## K3AuI2 [Immm, orthorhombic]
ML-HSE06 results
predicted bandgap: 4.0 eV

## Tl2UO2F4 [C2/m]
ML-HSE06 results
predicted bandgap: 4.1 eV

## Ca2Hf3Mg2CO12 [P-1, triclinic]
ML-HSE06 results
predicted bandgap: 6.1 eV

## Al3AsN2 [Cmc2_1, orthorhombic]
ML-DD-r²SCANH with spin-orbit coupling results
predicted bandgap: 3.7 eV

## NaHgMg2BS5 [P1, triclinic]
ML-HSE06 results
predicted bandgap: 3.0 eV

## Se10H10S8 [P-1, triclinic]
ML-HSE06 results
predicted bandgap: 2.0 eV

## C5H4Au4Te [Ibam, orthorhombic]
ML-HSE06 results
predicted bandgap: 1.3 eV

## FeCrS3 [R3c, rhombohedral]
ML-HSE06 results
predicted bandgap: 1.3 eV

## Sc2USn2S2 [C2/m, monoclinic]
ML-HSE06 results
predicted bandgap: 0.0 eV

## Ba3Y(BO3)3 [R-3]
ML-PBE0 results
predicted bandgap: 7.1 eV

## Li2Cd(GeO3)2 [R-3m, rhombohedral]
ML-HSE06 results
predicted bandgap: 4.1 eV

## RbYZrO4 [P-42_1m, tetragonal]
ML-HSE06 results
predicted bandgap: 5.1 eV